crystal	space group	case	method	remark	result
Ni$_{2}$V$_{4}$Pr$_{4}$AsSe$_{17}$	C2/m	interchange of one Ni atom and one V atom, charge: 0	ML-r²SCAN+rVV10	-	close anti-site pair energy 0.93 eV
BaAgP3O9	P2_12_12_1	substitutional neodymium on the silver site, under the most favorable growth conditions for the defect	ML-r²SCAN with HSE06 band edges	further charges may be stable	formation energy ΔE$_{f}$ with the Fermi level at the center of the bandgap 3.78 eV
Bi$_{6}$Sc$_{3}$Li$_{2}$NaCs$_{6}$	Pnnn	-	ML-r²SCAN+rVV10	-	effective mass of electrons 1.57 m_0
(2 1 2)-oriented Pd$_{6}$RhMg surface	P4/mmm	-	ML-r²SCAN	-	work function φ 4.73 eV
Sr$_{3}$SbAs	C2/m	-	ML-r²SCAN+rVV10	without LO-TO splitting	maximum zone-center phonon frequency (no LO-TO splitting) 182 1/cm
ZrTa3C4	C2/m	-	ML-r²SCAN	-	predicted energy gap 0.00 eV
a-Ba$_{0.5}$Al$_{0.5}$O$_{1.25}$	-	-	ML-r²SCAN+rVV10	a learned potential made the glass	Young's modulus of elasticity 59 GPa
HgBe3S4	Pmn21	(101) surface, from the bulk band edges	ML-r²SCAN	-	ionization energy 6.34 eV
bromine in nickel at 550 K	-	-	ML-r²SCAN	-	free energy change per solute atom on segregation from the bulk to grain boundaries -1.27 eV
CuZn(110)/WO$_{3}$($\bar{1}$01) stack	-	-	ML-r²SCAN+rVV10 with HSE06 band edges	-	Schottky barrier height for electrons 0.02 eV
(01$\bar{1}$5)-oriented Al$_{2}$GdErO$_{6}$ surface	R3	-	ML-r²SCAN	-	surface energy 1.57 J/m^2
V$_{4}$Hf$_{2}$Sr$_{6}$O$_{17}$	P$\bar{1}$	antisite vanadium on the strontium sublattice	ML-r²SCAN with HSE06 band edges	further charges may be stable	ε(+/0) − E$_{v}$ 1.30 eV